Machine-learning estimates, not calculations

monoclinic zirconium(IV) oxide in P2_1/c, rhenium-manganese pair (Re_Zr–Mn_i) by ML-predicted HSE06 → association energy ((Re_Zr–Mn_i) (q = +6) from Re_Zr (q = +3) + Mn_i (q = +3), positive if bound) -1.31 eV
monoclinic hafnium(IV) oxide in P2_1/c, niobium substituting for hafnium next to interstitial vanadium by estimated HSE06 → association energy ((Nb_Hf–vanadium_i) (q = -3) from Nb_Hf (q = -1) + vanadium_i (q = -2), positive if bound) 0.29 eV
hexagonal lanthanum sesquioxide in P-3m1, zirconium-sodium pair (Zr_La–Na_i) by estimated HSE06 → association energy (neutral defects, positive if bound) 0.82 eV
4H-SiC in P63mc, Ti on Si's site next to Zr on C's site by surrogate HSE06 (remark: shallow levels aren't counted) → (2+/3+) triple donor level above the valence band 0.07 eV
alpha-aluminum(III) oxide in R-3c, boron-oxygen pair (B_Al–O_i) by ML-estimated HSE06 → association energy (E_F at midgap, positive if bound) 0.95 eV
low quartz (silicon(IV) oxide), tin-nitrogen pair (Sn_Si–N_i) by surrogate HSE06 (remark: shallow levels aren't counted) → (0/+) donor level below the conduction band 5.2 eV